These calculated values have been blurred a little, so none is exact.

The approximate r²SCAN+rVV10 with HSE06 band edges band offset CBM(GeSe) − CBM(Te) for Pnma GeSe(100) on P3121 Te(10-10) is about 0.30 eV.
The table lists the approximate r²SCAN+rVV10 with HSE06 band edges band offset CBM(Sr3BiN) − CBM(CdSe) for Pm-3m Sr3BiN(110) on F-43m CdSe(110) as 0.43 eV.
Note that the approximate r²SCAN+rVV10 with HSE06 band edges band offset CBM(La2O3) − CBM(BaB2Se6) for P-3m1 La2O3(0001) on Cmce BaB2Se6(001) is about 1.57 eV.
The approximate r²SCAN+rVV10 with HSE06 band edges prediction for the band offset CBM(AlInN2) − CBM(Ga2Te5) of orthorhombic AlInN2(110) [wurtzite (10-10)]/tetragonal Ga2Te5(100) is -0.38 eV.
In the case of orthorhombic Sr3Sn2O7(100)/orthorhombic PdSe2(001), the band offset CBM(Sr3Sn2O7) − CBM(PdSe2) from approximate r²SCAN+rVV10 with HSE06 band edges is 2.07 eV.
Note on Pnma GeS(001) on P-3m1 ThCu2P2(0001): band offset CBM(GeS) − CBM(ThCu2P2) with approximate r²SCAN+rVV10 with HSE06 band edges is 0.83 eV.
For P-3m1 SrMg2N2(0001) on Fm-3m NaI(100), the band offset CBM(SrMg2N2) − CBM(NaI) at the approximate r²SCAN+rVV10 with HSE06 band edges level of theory is 0.4 eV.
In approximate r²SCAN+rVV10 with HSE06 band edges, the band offset CBM(MoTe2) − CBM(CdTe) associated with hexagonal MoTe2(0001)/cubic CdTe(111)B is about -0.9 eV.
Method: approximate r²SCAN+rVV10 with HSE06 band edges; property: band offset CBM(Ar) − CBM(CaSe); structure: cubic Ar(100)/cubic CaSe(100); value: 1.5 eV.
Here the band offset CBM(BaCO3) − CBM(ZrSe3) for orthorhombic BaCO3(101)/monoclinic ZrSe3(001) is given by approximate r²SCAN+rVV10 with HSE06 band edges as about 4.97 eV.
For rhombohedral Sb2Te3(0001)/cubic AlP(110), approximate r²SCAN+rVV10 with HSE06 band edges gives the band offset CBM(Sb2Te3) − CBM(AlP) as -1.52 eV.
